1. Nb4Bi2C4O (P3m1): ML-r²SCAN phonon-limited resistivity at 300 K 29.0 μΩ cm